Estimates for ideal, clean interfaces

We ran ML-predicted r²SCAN+rVV10 on Im-3m Cr(110) on F-43m AlSb(110) (remark: this method failed a lab check: work of separation) and found that its ideal work of separation is 2.22 J/m^2.
When Fm-3m Pd(110) on I-42d CuBS2(101) is calculated with ML-predicted r²SCAN+rVV10 (remark: this method failed a lab check: work of separation), the ideal work of separation is 2.44 J/m^2.